Subject: ZnS$_{0.38}$Se$_{0.62}$ ML-estimated band gap
Hi, the value is 2.80 eV.

Subject: LaN$_3$ ML-estimated band gap
Hi, the value is 1.42 eV.

Subject: Mg$_3$As$_2$Se$_8$ ML-estimated band gap
Hi, the value is 0.95 eV.

Subject: Li$_{0.05}$MgNa$_{0.95}$P ML-estimated band gap
Hi, the value is 1.99 eV.